Neural-network predictions for materials that may not exist (not simulated directly).

With ML-r2SCAN meta-GGA, we obtain for amorphous Al67H17Si16 oxynitride with 36% N (remark: a learned potential made the glass) a zero-frequency dielectric constant of 8.4.
With ML-r²SCAN+rVV10 with HSE06 band edges, we obtain for Sc(0001) on AlF3(10−10) (rhombohedral trifluoride structure) a φBn of 2.91 eV.
With ML-r²SCAN+rVV10, we obtain for CuZn(110) in contact with diamond-type C(001) (remark: this method failed a lab check) an interfacial work of separation of 2.94 J/m^2.
With ML-r²SCAN with HSE06 band edges, we obtain for Cl on S's site in RuPS (space group P21/c) (in the growth that favours it most) (remark: further charges may be stable) a formation energy with the Fermi level at midgap of 1.67 eV.
Calculations on a germanium monovacancy (V_Ge) in Pb3Ga3Ge2SbO14 (space group P321) (in the growth that favours it most) with ML-r²SCAN with HSE06 band edges (remark: further charges may be stable) yield a formation energy with the Fermi level at midgap of 4.19 eV.
Calculations on SrMg2F6 (space group C2/m) with ML-r2SCAN meta-GGA yield a shear modulus of 27.2 GPa.
Calculations on body-centered cubic W(111) on top of tetragonal MgF2(100), lattice match 2 with ML-r²SCAN+rVV10 (remark: this method failed a lab check) yield an interfacial work of separation of 0.79 J/m^2.
With ML-RPBE, we obtain for a (111) slab of Ag4TiGa (space group Pnma) a vacuum work function of 4.05 eV.
Calculations on NbV on amorphous HfO2 with 2 O/nm² between them with ML-r2SCAN meta-GGA (remark: a learned potential made the glass) yield an unrelaxed W_sep of 3.31 J/m^2.
With ML-HSE06+SOC, we obtain for the junction between In0.4375Al0.125Ga0.4375P and HgxZn1−xSe (x = 0.125) (substrate: GaAs(110)) (remark: this method failed a lab check) a valence band offset (In0.4375Al0.125Ga0.4375P relative to Hg0.125Zn0.875Se) of 0.18 eV.
With ML-r2SCAN meta-GGA, we obtain for Y as a dilute alloying solute in In (space group Fm-3m) an enthalpy of dissolution of the solute from its elemental form of -1.50 eV.
With ML-HSE06 hybrid DFT, we obtain for AcCoH5 (space group Cmcm) an estimated band gap of 0.14 eV.
With ML-r²SCAN+rVV10, we obtain for amorphous Ti0.52Bi0.33Te0.15Ox (remark: a learned potential made the glass) an energy of formation of -2.40 eV atom⁻¹.
With ML-r2SCAN meta-GGA, we obtain for YScPa2O8 (space group P321) a static relative permittivity of 26.8.
With ML-r2SCAN meta-GGA, we obtain for the TaPt2/β-Ga2O3(100) interface an interfacial energy per unit area (γ_int) of 1.35 J/m^2.
Calculations on K4PuO5 (space group I4) with ML-HSE06 hybrid DFT yield an estimated band gap of 3.14 eV.
With ML-r²SCAN+rVV10, we obtain for Pm-3m NbIr3(111) on P4mm PbTiO3(100) (remark: this method failed a lab check) an interfacial work of separation of 2.23 J/m^2.
With ML-r²SCAN+D3, we obtain for amorphous Ga0.32Se0.29Si0.2S0.19 (remark: a learned potential made the glass) an estimated E_gap (excl. tail states) of 1.92 eV.
With ML-r2SCAN meta-GGA, we obtain for Cu2NiGeS4 (space group C2) a formation energy per atom of -0.42 eV atom⁻¹.
Calculations on amorphous Hf0.4Ti0.32Li0.28Ox with ML-r2SCAN meta-GGA (remark: a learned potential made the glass) yield a zero-frequency dielectric constant of 19.8.
Calculations on MnZr4N5 (space group I4/m) with ML-r2SCAN meta-GGA yield a formation energy per atom of -1.70 eV atom⁻¹.
Calculations on amorphous La43Bi33Si24 oxynitride with 6% N with ML-r²SCAN+rVV10 (remark: a learned potential made the glass) yield a Young's modulus of 63 GPa.
With ML-r²SCAN+rVV10 with HSE06 band edges, we obtain for cubic YP(100) on top of α-CaF2(111) (remark: this method failed a lab check) a φBn of 2.91 eV.
With ML-r²SCAN+rVV10 with HSE06 band edges, we obtain for a zinc dopant on a copper site (Zn_Cu) in BaCuScTe2Se (space group Cmcm) (remark: further charges may be stable) a donor level (1+/0) above Ev of 0.98 eV.
Calculations on a nitrogen dopant on an oxygen site (N_O) in Lu2Si2O7 (space group C2/m) with ML-HSE06 hybrid DFT (remark: further charges may be stable) yield an acceptor level (0/1-) above Ev of 2.83 eV.
With ML-r2SCAN meta-GGA, we obtain for a (0001) slab of Ta5Te8 (space group P312) a vacuum work function of 4.50 eV.
Calculations on Mg on Be's site in BeAl2SiAs4 (space group I-4) with ML-r²SCAN with HSE06 band edges (remark: further charges may be stable) yield a donor level (1+/0) above Ev of 0.01 eV.
Calculations on the junction between β-Al0.5In0.25Ga1.25O3 and β-Al1.25In0.5Ga0.25O3 (substrate: β-Al0.75In0.5Ga0.75O3(−201)) with an ML model of a dielectric-dependent hybrid+SOC (remark: this method failed a lab check) yield a valence band offset (β-Al0.5In0.25Ga1.25O3 relative to β-Al1.25In0.5Ga0.25O3) of 0.14 eV.
Calculations on Na4EuGe2S6 (space group C2) with ML-r2SCAN meta-GGA yield a shear modulus of 18.4 GPa.
With ML-r²SCAN+U, we obtain for a (0001) slab of Ni2Si(N2O7)2 (space group P63/mmc) (from the bulk band edges) an E_vac − E_VBM of 7.86 eV.
Calculations on the junction between In0.6875Al0.0625Ga0.25P and MgS (substrate: GaAs(001)) with ML-HSE06+SOC (remark: this method failed a lab check) yield a conduction band offset (MgS relative to In0.6875Al0.0625Ga0.25P) of 0.58 eV.
Calculations on amorphous Se0.54Ga0.27S0.19 with ML-r²SCAN+D3 (remark: a learned potential made the glass) yield an estimated E_gap (excl. tail states) of 1.54 eV.